{"formula": "ScPd7P2", "sg": "I4/mmm", "case": "neutral Pd vacancy, Pd-rich", "xc": "ML-r2SCAN+rVV10", "energy of formation [eV]": 1.16}
{"formula": "In₂Sn₂O₅", "sg": "P2₁/c", "case": "neutral oxygen monovacancy, O-rich", "xc": "ML-r²SCAN", "energy of formation [eV]": 3.64}
{"formula": "Cu13Al14", "sg": "C2/m", "case": "neutral Cu vacancy, Cu-rich", "xc": "ML-r²SCAN", "energy of formation [eV]": 0.24}
{"formula": "ZnNi3B4O10", "sg": "P1", "case": "neutral O vacancy, O-rich", "xc": "ML-r2SCAN+U", "energy of formation [eV]": 5.73}
{"formula": "KSmSe2", "sg": "R-3m", "case": "neutral Sm vacancy, Sm-rich", "xc": "ML-r2SCAN+rVV10", "energy of formation [eV]": 9.12}
{"formula": "BaCdThTe₄", "sg": "Ama2", "case": "neutral barium monovacancy, Ba-rich", "xc": "ML-r2SCAN+rVV10", "energy of formation [eV]": 6.16}
{"formula": "Bi₂S₅", "sg": "I4", "case": "neutral sulfur monovacancy, S-rich", "xc": "ML-r²SCAN", "energy of formation [eV]": 0.21}
{"formula": "Ra₂ScUO₆", "sg": "Fm3̄m", "case": "neutral oxygen monovacancy, O-rich", "xc": "ML-r²SCAN", "energy of formation [eV]": 6.26}
{"formula": "Ac₂LaBi₃S₉", "sg": "P2", "case": "neutral sulfur monovacancy, S-rich", "xc": "ML-r2SCAN+rVV10", "energy of formation [eV]": 2.03}
{"formula": "AgNO₂", "sg": "Cm", "case": "neutral silver monovacancy, Ag-rich", "xc": "ML-r²SCAN", "energy of formation [eV]": 0.65}
{"formula": "LiNb₃O₈", "sg": "C2/c", "case": "neutral lithium monovacancy, Li-rich", "xc": "ML-r²SCAN", "energy of formation [eV]": 5.91}
{"formula": "AgAlGe₂O₆", "sg": "C2/c", "case": "neutral oxygen monovacancy, O-rich", "xc": "ML-HSE06", "energy of formation [eV]": 3.17}
{"formula": "Cu3V2O8", "sg": "P-1", "case": "neutral V vacancy, V-rich", "xc": "ML-r²SCAN", "energy of formation [eV]": 11.29}
{"formula": "Ba₂AgO₂Br", "sg": "R3̄m", "case": "neutral oxygen monovacancy, O-rich", "xc": "ML-HSE06", "energy of formation [eV]": 3.72}
{"formula": "Ga₂₇As₂₅N₂", "sg": "P1", "case": "neutral gallium monovacancy, Ga-rich", "xc": "ML-r²SCAN", "energy of formation [eV]": 3.08}
{"formula": "La₃Mg₂CuSb₃O₃", "sg": "P3̄1m", "case": "neutral lanthanum monovacancy, La-rich", "xc": "ML-r²SCAN", "energy of formation [eV]": 6.20}
{"formula": "HfFe₆P₄", "sg": "P6̄m2", "case": "neutral hafnium monovacancy, Hf-rich", "xc": "ML-r²SCAN", "energy of formation [eV]": 3.04}
{"formula": "Ba₂OCu₂", "sg": "C2/m", "case": "neutral barium monovacancy, Ba-rich", "xc": "ML-r²SCAN", "energy of formation [eV]": 2.23}
{"formula": "Sr₂Th₃SnTeO₁₂", "sg": "Cm", "case": "neutral oxygen monovacancy, O-rich", "xc": "ML-r²SCAN", "energy of formation [eV]": 3.28}
{"formula": "Dy₂PbF", "sg": "I4₁/amd", "case": "neutral fluorine monovacancy, F-rich", "xc": "ML-r2SCAN+rVV10", "energy of formation [eV]": 5.61}
{"formula": "Sc₃Pd₁₂Mg", "sg": "P4/mmm", "case": "neutral scandium monovacancy, Sc-rich", "xc": "ML-r²SCAN", "energy of formation [eV]": 4.74}
{"formula": "Ag2TaSbO6", "sg": "Fm-3m", "case": "neutral Sb vacancy, Sb-rich", "xc": "ML-r²SCAN", "energy of formation [eV]": 10.08}
{"formula": "Cr₅B₃", "sg": "I4/mcm", "case": "neutral chromium monovacancy, Cr-rich", "xc": "ML-r²SCAN", "energy of formation [eV]": 2.26}
{"formula": "Y₅Fe₂Au₃Pb₅", "sg": "Imm2", "case": "neutral lead monovacancy, Pb-rich", "xc": "ML-r²SCAN", "energy of formation [eV]": 2.23}
{"formula": "Ra₂GeN", "sg": "Pnma", "case": "neutral nitrogen monovacancy, N-rich", "xc": "ML-r²SCAN", "energy of formation [eV]": 0.89}
{"formula": "Mg₂PaN₃", "sg": "C2/m", "case": "neutral nitrogen monovacancy, N-rich", "xc": "ML-r²SCAN", "energy of formation [eV]": 4.01}
{"formula": "RbFeTi₂O₆", "sg": "I4₁/a", "case": "neutral oxygen monovacancy, O-rich", "xc": "ML-r2SCAN+U", "energy of formation [eV]": 4.34}
{"formula": "CuAl2-type FeSn₂", "case": "neutral iron monovacancy, Fe-rich", "xc": "ML-r²SCAN", "energy of formation [eV]": 0.70}
{"formula": "Ca₂MnInO₅", "sg": "Ima2", "case": "neutral oxygen monovacancy, O-rich", "xc": "ML-r2SCAN+U", "energy of formation [eV]": 3.37}
{"formula": "ScMgPd₂Al₄", "sg": "Amm2", "case": "neutral aluminum monovacancy, Al-rich", "xc": "ML-r²SCAN", "energy of formation [eV]": 2.09}
{"formula": "Sr₃Nb₂VO₉", "sg": "P3̄m1", "case": "neutral vanadium monovacancy, V-rich", "xc": "ML-r2SCAN+U", "energy of formation [eV]": 1.77}
{"formula": "Ba4AlTaO8", "sg": "Cmmm", "case": "neutral Ba vacancy, Ba-rich", "xc": "ML-r²SCAN", "energy of formation [eV]": 8.00}